Predictions of a model fitted to DFT for known or invented materials:

ML-HSE06 predicts that Li₂SO₄ in #148 has a Δn of 0.007.
ML-r²SCANh, of the electrons alone, at long wavelengths gives In₂LaP₃O₁₂ in #7 a Δn of 0.021.
ML-r²SCAN gives MgScVAgSe₄ in #1 a Δn of 0.160.
ML-r²SCAN and HSE06 gives Y₄MnOSe₆ in #186 a Δn of 0.051.
ML-HSE06 gives La₂N₂S in #15 a Δn of 0.136.
ML-r²SCAN+U and HSE06 predicts that Fr₂KMnF₆ in #139 has a Δn of 0.032.
ML-r²SCAN gives In₂BSb₃O₁₂ in #1 a Δn of 0.055.
ML-r²SCAN, of the electrons alone, at long wavelengths gives Ba₂ZnO₃ in #15 a Δn of 0.033.
ML-HSE06 predicts that YFe(SO₄)F in #1 has a Δn of 0.053.
ML-HSE06 predicts that CdAl₂Se₄ in #121 has a Δn of 0.018.
ML-HSE06 gives AgPt₂S₃ in #12 a Δn of 0.835.
ML-r²SCAN+U+rVV10 and HSE06 gives K3V2Br9 in P63/mmc a Δn of 0.029.
ML-HSE06 gives YOF in #166 a Δn of 0.045.
ML-r²SCAN gives TeSO₆ in #8 a Δn of 0.201.
ML-PBEsol+U gives BaRuO4 in I41/a a Δn of 0.048.
ML-r²SCAN+U and HSE06 predicts that Mn(SeO2)2(ScF6)2 in Fdd2 has a Δn of 0.059.
ML-HSE06 predicts that Mg4Hg8Se3S9 in Immm has a Δn of 0.108.
ML-HSE06 predicts that HfTeS4 in C2/m has a Δn of 1.335.
ML-r²SCAN gives Ta2Mn3Se8 in Pbam a Δn of 0.405.
ML-HSE06 gives Be₄Te₃S in #215 a Δn of 0.000.
ML-r²SCAN and HSE06 predicts that Ca2ScRuO6 in Fm-3m has a Δn of 0.008.
ML-HSE06 predicts that CuHfF₆ in #225 has a Δn of 0.004.
ML-r²SCAN and r²SCAN+rVV10 gives W2MoSe2O4 in P-6m2 a Δn of 1.438.
ML-HSE06 predicts that Ba₄Mn₃O₁₀ in #64 has a Δn of 0.166.
ML-r²SCAN and r²SCAN+rVV10 gives Ba₃SrHg₈S₁₂ in #187 a Δn of 0.181.
ML-HSE06 predicts that La₄Ta₃VO₁₆ in #7 has a Δn of 0.058.
ML-r²SCAN+U and HSE06 gives NiAu2F8 in P42/ncm a Δn of 0.154.
ML-r²SCAN and r²SCAN+rVV10 predicts that YCl₃ in #176 has a Δn of 0.070.
ML-r²SCAN gives FeSeS in #58 a Δn of 0.426.
ML-r²SCAN, of the electrons alone, at long wavelengths predicts that Li₂Y₂ZnCdW₂N₈ in #82 has a Δn of 0.105.
ML-HSE06 gives InO(OH) in #52 a Δn of 0.031.
ML-PBEsol+U predicts that ScAlF₆ in #2 has a Δn of 0.008.